Neither calculated nor measured, every value below is a machine-learned model's estimate of what the named method would find. Some random noise has been added.

If you need the relaxed work of adhesion for Cu3Au(111) on TiSi2(111) (C49 structure) with F at 0.46 monolayer coverage between them (remark: this method has passed no lab check, and failed one on pairs that react), estimated r2SCAN+rVV10 gives 0.71 J/m².
Density functional theory with estimated r2SCAN puts the interfacial work of separation for Rh(111) on Ti-ended Ti3SiC2(0001) (312 MAX structure) with 1.8 H atoms per square nanometre between them (remark: not checked against measurements) at 5.1 J/m².
Property: interfacial work of separation; system: Mo(110) deposited over B impurities at 1.1e15 cm⁻² on Ti-ended aluminium diboride-type TiB2(0001) (remark: not checked against measurements); estimated r2SCAN value: 5.8 J/m².
[estimated r2SCAN+rVV10] The film-substrate work of separation (including relaxation, with the impurity remaining on the surface where it is more stable) for CuPd(110) on PbF2(111) (fluorite structure) with B at an areal density of 9.2 nm^-2 where the two meet (remark: this method failed a lab check: a work of adhesion's change between two substrates) is 0.8 J/m2.
Estimated r2SCAN+rVV10 | the Al(111)/Nb-ended aluminium diboride-type NbB2(0001) interface after the addition of an amount of Cl equivalent to 0.89 ML (remark: this method has passed no lab check, and failed one on pairs that react) | interfacial work of separation | 1.4 J/m²
As for the Sc(0001)/spinel-type MgAl2O4(001) stack with Mg at a coverage of 1.40 ML between the layers (remark: this method failed a lab check: a work of adhesion's change between two substrates), the separation energy per unit area (after relaxation, impurity kept on the side that minimizes the energy) with estimated r2SCAN+rVV10 comes out at about 0.6 J/m2.
The estimated r2SCAN result for the relaxed separation energy per unit area of an interface holding H at an areal density of 10.9 nm^-2 between Zn(0001) and LaScO3(100) (orthorhombic perovskite structure) (remark: not checked against measurements) is 0.4 J/m².
The estimated r2SCAN functional places the relaxed film-substrate work of separation for Pd(001) on Si3N4(0001) (β-silicon nitride structure) with 1.2e15 O atoms per square centimetre where the two meet (remark: not checked against measurements) at 2.2 J/m².
If estimated r2SCAN is used for Al(111) on TaSi2(11-21) (C40 structure) with 0.56 ML of Cl where the two meet (remark: not checked against measurements), the resulting work of separation (relaxed separated slabs minus the joined interface, per unit area, with the impurity on its preferred side) is about 0.36 J/m².
The table lists the estimated r2SCAN separation energy per unit area (after relaxation, impurity kept on the side that minimizes the energy) for rock salt-type TiC(001) coated with Sr(001), with 7.1e14 atoms/cm² of O at the boundary (remark: not checked against measurements) as 0.0 J/m².
For a system consisting of TiN(001) deposited over 4.1 atoms of C per square nanometre on Ti-ended Ti3SiC2(0001) (312 MAX structure) (remark: not checked against measurements), the estimated r2SCAN film-substrate work of separation (including relaxation, with the impurity remaining on the surface where it is more stable) is 2.1 J/m2.
In the case of a layer of Zn(0001) on a substrate of LaScO3(100) (orthorhombic perovskite structure) with H at a coverage of 1/2 ML sandwiched between them (remark: this method failed a lab check: a work of adhesion's change between two substrates), the relaxed work of separation (impurity left on the energetically preferred surface) from estimated r2SCAN+rVV10 is 0.5 J/m².
Note that the estimated r2SCAN+rVV10 relaxed film-substrate work of separation for the Ir(111)/K2NiF4-type Sr2TiO4(001) stack with 6.0 atoms of F per square nanometre between the layers (remark: this method failed a lab check: a work of adhesion's change between two substrates) is 1.4 J/m2.
According to estimated r2SCAN, the film-substrate work of separation (including relaxation, with the impurity remaining on the surface where it is more stable) for Os(0001) on W-ended WC(0001) (tungsten carbide structure) with Cl at a dose of 1.0e15 cm^-2 between them (remark: not checked against measurements) equals about 0.1 J/m².
Based on estimated r2SCAN+rVV10, the separation energy per unit area (after relaxation, impurity kept on the side that minimizes the energy) for a layer of W(110) on a substrate of rhombohedral trifluoride-type AlF3(01-12) with 4.2e14 B atoms per square centimetre sandwiched between them (remark: this method failed a lab check: a work of adhesion's change between two substrates) is estimated at 0.7 J/m2.
With the estimated r2SCAN functional, the work of adhesion (energy per area to part the interface into relaxed surfaces, leaving the impurity where the energy is lower) for the Pd(111)/ZrO2(101) (tetragonal zirconia structure) interface after the addition of 11.0 atoms of F per square nanometre (remark: not checked against measurements) works out to 1.50 J/m2.
